Crystal, Method, Remark, Electron barrier from the first layer into the second [eV]
Si0.8125Ge0.1875/Si0.25Ge0.75 on Si(001), ML-HSE06 + spin-orbit coupling, this method failed a lab check, 0.2